According to ML-r2SCAN with HSE06 band edges, LaRh3 on c-BN(001) (remark: this method failed a lab check) has a hole barrier of 2.03 eV.

According to ML-r2SCAN with HSE06 band edges, AlGaN2(000-1) contacted by Sc5Si3 (remark: this method failed a lab check) has a hole barrier of 2.64 eV.

At the ML-r2SCAN with HSE06 band edges level, AlSb(001) contacted by TiZn3 (remark: this method failed a lab check) shows a hole barrier of 0.61 eV.

At the ML-r2SCAN with HSE06 band edges level, AuCu on O-terminated diamond(001) (remark: this method failed a lab check) shows a hole barrier of 2.28 eV.

According to ML-r2SCAN with HSE06 band edges, 4H-SiC(000-1) contacted by Hf2Si (remark: this method failed a lab check) has a hole barrier of 1.97 eV.

At the ML-r2SCAN with HSE06 band edges level, diamond(110) contacted by YH2 (remark: this method failed a lab check) shows a hole barrier of 1.15 eV.

According to ML-r2SCAN with HSE06 band edges, Hf3Ge2 on ZnO(000-1) (remark: this method failed a lab check) has a hole barrier of 2.41 eV.

At the ML-r2SCAN with HSE06 band edges level, GaAs(110) contacted by VRh3 (remark: this method failed a lab check) shows a hole barrier of 0.63 eV.

According to ML-r2SCAN with HSE06 band edges, VNi2 on Si(110), with segregated Ca (remark: this method failed a lab check) has a hole barrier of 0.73 eV.

At the ML-r2SCAN with HSE06 band edges level, TiAl3 on Ge(111) (remark: this method failed a lab check) shows a hole barrier of 0.13 eV.

At the ML-r2SCAN with HSE06 band edges level, WIr3 on diamond(110) (remark: this method failed a lab check) shows a hole barrier of 1.01 eV.

According to ML-r2SCAN with HSE06 band edges, LaRh2 on Ge(111) (remark: this method failed a lab check) has a hole barrier of 0.11 eV.

At the ML-r2SCAN with HSE06 band edges level, 4H-SiC(0001) contacted by ScP (remark: this method failed a lab check) shows a hole barrier of 1.69 eV.

At the ML-r2SCAN with HSE06 band edges level, diamond(110) contacted by Pd3P (remark: this method failed a lab check) shows a hole barrier of 1.17 eV.

At the ML-r2SCAN with HSE06 band edges level, Yb on GaN(10-10) (remark: this method failed a lab check) shows a hole barrier of 2.25 eV.

At the ML-r2SCAN with HSE06 band edges level, ZnO(0001) contacted by YCo3 (remark: this method failed a lab check) shows a hole barrier of 3.04 eV.